- NbNi7As2 in I4/mmm: ML-DFT-r2SCAN plasmonic quality −ε1/ε2 at 633 nm 0.2
- SrCu$_{3}$Ag$_{2}$ in P$\bar{3}$, No. 147: ML-DFT-r2SCAN plasmonic quality −ε1/ε2 at 633 nm 1.3
- Ni$_{2}$PtCu$_{5}$ in I4/mmm, No. 139: ML-DFT-r2SCAN plasmonic quality −ε1/ε2 at 633 nm 0.5
- Sr$_{2}$Nb$_{3}$Sb$_{4}$Pd$_{3}$Ru in P$\bar{4}$m2, No. 115: ML-DFT-r2SCAN plasmonic quality −ε1/ε2 at 633 nm 0.0
- Ca$_{2}$Ni$_{2}$Sn in Immm, No. 71: ML-DFT-r2SCAN plasmonic quality −ε1/ε2 at 633 nm 0.2
- LaAc$_{4}$Pt$_{4}$ in C2/m, No. 12: ML-DFT-r2SCAN plasmonic quality −ε1/ε2 at 633 nm 0.7
- BaYAl in P6$_{3}$/mmc, No. 194: ML-DFT-r2SCAN plasmonic quality −ε1/ε2 at 633 nm 0.1
- Ba$_{8}$Sr$_{4}$Zn$_{6}$In$_{3}$Ag$_{3}$ in Pmm2, No. 25: ML-DFT-r2SCAN plasmonic quality −ε1/ε2 at 633 nm 0.6